Machine-learning estimates, not calculations

At the ML-predicted r2SCAN+rVV10 level, CsCl-type HoMg(100) with an α-Ti3AlC2(0001) overlayer shows a work of separation (WoS) of 2.79 J m⁻².

At the ML-predicted r2SCAN+rVV10 level, zircon-type YVO4(100) with a tetragonal TaAs(101) overlayer (remark: this method failed a lab check: work of separation) shows a work of separation (WoS) of 1.26 J m⁻².

According to ML-predicted r2SCAN+rVV10, Fm-3m TaC(100) on Pnma CaH2(100) (remark: this method failed a lab check: work of separation) has a work of separation (WoS) of 1.71 J m⁻².

At the ML-predicted r2SCAN+rVV10 level, orthorhombic CaSnO3(001) with a hexagonal Sc5Si3(10-10) overlayer (remark: this method failed a lab check: work of separation) shows a work of separation (WoS) of 4.37 J m⁻².